ML-r2SCAN meta-GGA predicts that monoclinic Ga2Mo4O15 (P21/c) has a r²SCAN energy gap without spin-orbit interaction of 3.73 eV.

ML-r2SCAN meta-GGA gives Cd2Zn3Se5 (I-4m2) a r²SCAN energy gap without spin-orbit interaction of 1.42 eV.

ML-r2SCAN meta-GGA gives orthorhombic Ag2GeSiO4 (Pmn21) a r²SCAN energy gap without spin-orbit interaction of 1.76 eV.

ML-r2SCAN meta-GGA gives trirutile CoSb2O6 a r²SCAN energy gap without spin-orbit interaction of 0.59 eV.

ML-r2SCAN meta-GGA gives orthorhombic ScTaO4 (Pnna) a r²SCAN energy gap without spin-orbit interaction of 4.27 eV.

ML-r2SCAN meta-GGA gives orthorhombic ordered Rb0.5K0.5H (Cmcm) a r²SCAN energy gap without spin-orbit interaction of 3.30 eV.

ML-r2SCAN meta-GGA gives monoclinic La4YMg6H27 (P21/c) a r²SCAN energy gap without spin-orbit interaction of 2.82 eV.

ML-r2SCAN meta-GGA predicts that Cd(IO3)2 (P21) has a r²SCAN energy gap without spin-orbit interaction of 3.88 eV.

ML-r2SCAN meta-GGA gives orthorhombic K2Cd3GeAs8 (Ibam) a r²SCAN energy gap without spin-orbit interaction of 0.90 eV.

ML-r2SCAN meta-GGA gives orthorhombic Sr5Ca10Ta8Nb4O45 (Cmmm) a r²SCAN energy gap without spin-orbit interaction of 3.04 eV.

ML-r2SCAN meta-GGA predicts that monoclinic RbCdPSe4 (P21/m) has a r²SCAN energy gap without spin-orbit interaction of 1.92 eV.

ML-r2SCAN meta-GGA predicts that tetragonal Y2O2(TeO4) (I41/acd) has a r²SCAN energy gap without spin-orbit interaction of 3.06 eV.

ML-r2SCAN meta-GGA gives monoclinic Na2PdF4 (P21/c) a r²SCAN energy gap without spin-orbit interaction of 1.87 eV.

ML-r2SCAN meta-GGA gives cubic Y3Ga5O12 (Ia-3d) a r²SCAN energy gap without spin-orbit interaction of 4.25 eV.

ML-r2SCAN meta-GGA gives orthorhombic KRbPo2Pt (Immm) a r²SCAN energy gap without spin-orbit interaction of 0.62 eV.

ML-r2SCAN meta-GGA predicts that BaSrAl4Te8 (P213) has a r²SCAN energy gap without spin-orbit interaction of 2.10 eV.

ML-r2SCAN meta-GGA gives triclinic C8H14CaCl2N6O4 (P-1) a r²SCAN energy gap without spin-orbit interaction of 3.83 eV.

ML-r2SCAN meta-GGA predicts that orthorhombic Ba3CaSn3HgTe8 (Pna21) has a r²SCAN energy gap without spin-orbit interaction of 0.84 eV.

ML-r2SCAN meta-GGA gives monoclinic Ba6Sr2Cu4IBr3O8 (C2/c) a r²SCAN energy gap without spin-orbit interaction of 2.53 eV.

ML-r2SCAN meta-GGA gives tetragonal K3CdH5 (I4/mcm) a r²SCAN energy gap without spin-orbit interaction of 3.86 eV.

ML-r2SCAN meta-GGA gives trigonal Tl2HgPtS4 (P312) a r²SCAN energy gap without spin-orbit interaction of 0.91 eV.

ML-r2SCAN meta-GGA predicts that Ra2CdPoO6 (Fm-3m) has a r²SCAN energy gap without spin-orbit interaction of 0.17 eV.

ML-r2SCAN meta-GGA predicts that monoclinic RbPOCl4 (C2) has a r²SCAN energy gap without spin-orbit interaction of 4.01 eV.

ML-r2SCAN meta-GGA gives orthorhombic Nd2Ge2O7 (Pna21) (remark: 4f levels left out) a r²SCAN energy gap without spin-orbit interaction of 4.31 eV.